Approximate values from a learned model for possibly hypothetical materials (not first-principles results).

an ML model of a dielectric-dependent hybrid + SOC predicts that the β-AlGaO3–β-In0.5Al1.5O3 heterointerface, pseudomorphic on β-Al0.25Ga1.75O3(001) (remark: this method failed a lab check) has a CBO (β-Al1.5In0.5O3 relative to β-AlGaO3) of -0.12 eV.

ML-r2SCAN+U predicts that the (1-10) face of Ca2LaMoO6 (P-1) (from the bulk band edges) has a VBM depth below vacuum of 4.04 eV.

ML-DFT-r2SCAN gives Ca and Pt on each other's sites in NiCa2Pt2 (I4/mmm) (charge: 0) a site-exchange energy for two neighboring atoms of 3.37 eV.

ML-r2SCAN+rVV10 with HSE06 band edges predicts that KNdTe2(10-14) deposited on MgSe2(110) (remark: 4f levels left out) has a VBO (KNdTe2 relative to MgSe2) of 0.63 eV.